Estimates from a network trained on simulations for possibly hypothetical materials:

Compound, Symmetry, Functional, Result
pyrochlore Nd2Tc2O7, -, ML-DFT-HSE06, high-frequency dielectric constant 5.41
monoclinic Ga2Co12Ni9Mo, #11, ML-DFT-r2SCAN, K0 209 GPa